Estimates for ideal, clean interfaces

- hexagonal titanium (0001) on top of L10 platinum manganese (001): estimated r2SCAN+rVV10 work of separation 4.62 J/m²